# Values estimated by a neural network for possibly hypothetical materials

| compound | space group | method | highest polar longitudinal frequency [cm-1] |
|---|---|---|---|
| trigonal RbAu3S2 | P-3m1, No. 164 | ML-r2SCAN and r2SCAN+rVV10 | 357 |
| Pb4ZrTi3O12 | I4mm | ML-r2SCAN | 831 |
| hexagonal KBi4O6I | P6/mmm, No. 191 | ML-r2SCAN+rVV10 and r2SCAN | 612 |
| VNiF5 | C2/c | ML-r2SCAN+U and HSE06 | 724 |